Estimates, from a fitted model

For each compound: ML-estimated in-plane lattice constant [Å]; ML-estimated thermal conductivity [W/(m K)]
Sr4Ta2O9 (P63/m): 5.926, 2.48
AgGe6In6 (P6/mmm): 7.32, 17.8
MnSO (P4/nmm): 5.588, 3.52
Cs5LaTe4O16 (I41/a): 8.69, 1.10
Sn0.1425Bi1.35Sb0.4275Pt (Pa-3): 7.34, 2.45
Tb4NiSb (F-43m): 9.96, 1.15
NdMgPO (R-3m): 4.024, 4.23
Ti2AlSi (P63/mmc): 3.902, 27.0
Cd3As1.7P0.3 (P42/nmc): 9.91, 1.70
BaPr2S4 (I-43d): 8.89, 1.24
Sc3Re7 (I-43m): 6.74, 16.6
CaSnAu2 (Fm-3m): 6.98, 26.9
CrFe4SiB2 (I4/mcm): 5.409, 13.6
Nd5Pd3I (P63/mcm): 8.88, 2.32
Ca3InRhO6 (R-3c): 9.00, 2.07
Ce2Nb3Ag9P7 (P-6): 10.00, 0.99